Rough figures, taken from calculations and perturbed at random.

The approximate DFT-HSE06 data give the (−1/0) acceptor level below the conduction band for Al on Si's site in HfSiO4 (I41/amd) as about 6.75 eV.
According to approximate r²SCAN+rVV10, the work of adhesion W<sub>adh</sub> for rigid separation for monolayer MoSSe (Se side down) on Mo(111) equals 2.06 J/m^2.
Using approximate DFT-r2SCAN, we find that the E(Si site, 2nd atomic layer of Si) − E(main interface site) for Se in place of Ge or Si at the interface of Ge on Si(110) (1.59×10¹⁴ per cm²) is about 0.13 eV.
Approximate DFT-r2SCAN solute energy within In<sub>0.5</sub>Al<sub>0.5</sub>As referenced to that within InP for C substituting for As or P at the In<sub>0.5</sub>Al<sub>0.5</sub>As/InP(001) interface (incorporated dose: 1.43x10^14 at/cm2): -0.56 eV.
For reference, the approximate dielectric-dependent hybrid + SOC band offset CBM(β-Al<sub>0.25</sub>Ga<sub>1.75</sub>O<sub>3</sub>) − CBM(β-Al<sub>0.5</sub>In<sub>0.25</sub>Ga<sub>1.25</sub>O<sub>3</sub>) for the interface of β-Al<sub>0.5</sub>In<sub>0.25</sub>Ga<sub>1.25</sub>O<sub>3</sub> with β-Ga<sub>1.75</sub>Al<sub>0.25</sub>O<sub>3</sub>, coherently strained to (010)-oriented β-Ga<sub>2</sub>O<sub>3</sub> is 0.18 eV.
Checked the approximate DFT-HSE06 metastable (0/+1) donor level above the valence band for a complex of the H interstitial and a Hf-for-Ge substitution (H<sub>i</sub>–Hf<sub>Ge</sub>) in α-quartz germania (P3<sub>1</sub>21) and got 4.8 eV.
Modelling a complex of the S vacancy and a Ta-for-Mo substitution (V<sub>S</sub>–Ta<sub>Mo</sub>) in 2H-molybdenum disulphide (P6<sub>3</sub>/mmc) with approximate DFT-r2SCAN, one finds that the (−2/−1) double acceptor level above the valence band is about 1.31 eV.
The approximate PBE0 result for the pairing energy (isolated defects minus complex) for Ga<sub>In</sub> (q = 0) + Ge<sub>In</sub> (q = +1) -> (Ga<sub>In</sub>-Ge<sub>In</sub>) (q = +1) of a complex of a Ge-for-In substitution and a Ga-for-In substitution (Ge<sub>In</sub>–Ga<sub>In</sub>) in c-indium(III) oxide is 0.0 eV.
For a complex of substitutional N and substitutional Al (N<sub>Ge</sub>–Al<sub>Ge</sub>) in germanium, approximate DFT-r2SCAN gives the metastable (−1/0) acceptor level above the valence band as 0.6 eV.
The solute–vacancy binding energy E<sub>b</sub> (E<sub>b</sub> > 0 for attraction) for Pd migration by the vacancy mechanism in Cu (Fm-3m, fcc, on Cu's site, paired with a vacancy of Cu), according to approximate DFT-r2SCAN, is about 0.03 eV.
For the pairing energy (isolated defects minus complex) for neutral defects of a complex of the Cd vacancy and a P-for-Te substitution (V<sub>Cd</sub>–P<sub>Te</sub>) in cadmium telluride (remark: the host may rearrange around P_Te–v_Cd(0); P_Te–v_Cd can rearrange into a lower defect), approximate DFT-HSE06 yields about 1.3 eV.
Going by approximate DFT-HSE06, the pairing energy (isolated defects minus complex) for neutral defects for a complex of a N-for-O substitution and a F-for-O substitution (N<sub>O</sub>–F<sub>O</sub>) in monoclinic gallium(III) oxide should be 2.01 eV.
We report the approximate DFT-r2SCAN energy relative to the main interface site (P site, third atomic layer of In<sub>0.5</sub>Ga<sub>0.5</sub>P) for Bi in place of P at the interface of In0.5Al0.5P on In0.5Ga0.5P(001) (1.55×10¹⁴ per cm²) as -0.03 eV.
Within approximate DFT-HSE06, the pairing energy (isolated defects minus complex) for neutral defects for a complex of the O vacancy and a Ga-for-Al substitution (V<sub>O</sub>–Ga<sub>Al</sub>) in alpha-aluminum oxide comes to 1.61 eV.
[approximate r²SCAN+rVV10 with HSE06 band edges] The band offset CBM(SrTiO<sub>3</sub>) − CBM(InSb) for Pm-3m SrTiO3(110) on F-43m InSb(110) is 0.83 eV.
Result for a substitutional Be impurity (Ge or Si site) at the Si<sub>0.75</sub>Ge<sub>0.25</sub>-on-Si(110) interface (incorporated dose: 1.19x10^14 at/cm2) (remark: the alloy is an ordered stand-in), approximate DFT-HSE06 level, partition energy ΔE<sub>part</sub> (Si<sub>0.75</sub>Ge<sub>0.25</sub> − Si): about -0.5 eV.
Q: What is the approximate PBE0 (−2/0) transition level above the valence band for O vacancy in alpha-Al2O3 (R-3c)? A: 8.34 eV.
Evaluating the ΔE<sub>seg</sub> (bulk Si → interface) for a substitutional Sn impurity (Ge or Si site) at the Si<sub>0.5</sub>Ge<sub>0.5</sub>-on-Si(111) interface (incorporated dose: 1.95x10^14 at/cm2) (remark: the alloy is an ordered stand-in) with approximate DFT-HSE06 gives about -0.03 eV.
